# ML estimates for materials that may not exist

Formula	Symmetry	Method	εs
V3SBr7	Cm	ML-r2SCAN+U+rVV10 and HSE06	6.9
CsCu3S4Ti	P2_1/m	ML-r2SCAN	8.5
AgAu4Cl2I3	C222_1	ML-HSEsol	5.88
Be7Fe5S12	I-4	ML-r2SCANh	8.4
Gd6O12Se	R-3	ML-r2SCAN	17.2
TiTe3O8 (titanium tellurite)	Ia-3	ML-r2SCAN	55.9
Mg2(CH2O2N)(YO3)	Ama2	ML-r2SCAN+rVV10	6.8
LiO8Ta3	R32	ML-r2SCAN	42.9
F6MgNaTl	P4_2nm	ML-r2SCAN	6.10
C3Ge4	I2_13	ML-r2SCANh	13.5
GeLi2S4Zn	C2/c	ML-r2SCANh	7.4
BaF6Mg2	P4_2/mnm	ML-r2SCAN and HSE06	7.4
CsSe3YZn	Cmcm	ML-r2SCAN and r2SCAN+rVV10	10.5
Bi4NNp3O16	P4mm	ML-r2SCAN and r2SCAN+rVV10	23.5
AsGeInSi	Pmn2_1	ML-r2SCAN and r2SCAN+rVV10	14.7
scheelite-type silver perrhenate	-	ML-r2SCAN	8.6
CCuP2S20	C2/m	ML-r2SCAN and r2SCAN+rVV10	5.40
H10C6BrN2ClO	P-1	ML-r2SCAN+U and HSE06	4.39
As16Ba7GeMg15	Cm	ML-r2SCAN and r2SCAN+rVV10	17.4
Er2GeO5	Pnma	ML-r2SCANh	12.2
Al2As3In	Imm2	ML-r2SCAN and r2SCAN+rVV10	11.4
Ca3ClO14SbV4	Cc	ML-r2SCAN and r2SCAN+rVV10	13.7
MgSnP2	P-4m2	ML-r2SCAN	10.9
KBaSnNbO6	F-43m	ML-r2SCAN0	22.9